MgNiZn (P4/nmm, #129) by ML-r2SCAN meta-GGA -> ρλ product along the least favorable axis 12.4 ×10⁻¹⁶ Ω m²
Hf5TiZn6 (Immm, #71) by ML-r2SCAN meta-GGA -> ρλ product along the least favorable axis 52 ×10⁻¹⁶ Ω m²